ML-r2SCAN+rVV10 gives As2O2Cl6 (P21/c, monoclinic) a hole mass of 9.1 m_e. an ML model of a dielectric-dependent hybrid with spin–orbit coupling predicts that the LaYO3–CaZrO3 heterointerface grown on LSAT(001) (remark: this method failed a lab check) has an electron barrier from the first layer into the second of -1.19 eV. ML-r2SCAN meta-GGA gives a crystalline AgAl/a-HfO2 stack, with 4.5 interfacial O atoms per nm² (remark: a learned potential made the glass; this method failed a lab check) an effective work function of 3.77 eV. ML-r2SCAN+rVV10 predicts that amorphous Si0.48Ge0.26Al0.17Ca0.09O1.825 (remark: a learned potential made the glass) has a density of 2.87 g/cm³. ML-r2SCAN+D3 gives amorphous Ge0.25As0.11Se0.1S0.54 (remark: a learned potential made the glass) a predicted gap without tail states of 2.18 eV. ML-r2SCAN meta-GGA gives Y2Si2Al (Immm, orthorhombic) a plasma frequency of 4.04 eV. ML-r2SCAN+rVV10 predicts that GaY2LaN4 (Pna21, orthorhombic) has a bulk modulus of 131 GPa. ML-r2SCAN+U predicts that a neutral oxygen vacancy (V(O)) in Co5ZnBa6Si6O24 (P1, triclinic) (oxygen chemical potential at its upper limit) has a formation energy of 5.12 eV. ML-r2SCAN+rVV10 predicts that C14H14O3Cr2S (P-1, triclinic) has a formation energy of -0.16 eV/atom. ML-r2SCAN meta-GGA gives PdRhZrMg (F-43m, cubic) a formation energy of -0.75 eV/atom. ML-r2SCAN+rVV10 gives OsY4Te(102) (Pnma, orthorhombic) a surface energy of 1.02 J/m2. ML-r2SCAN+rVV10 with HSE06 band edges predicts that CuZn(110) on KCl(001) (rock salt structure) has an electron barrier of 3.38 eV.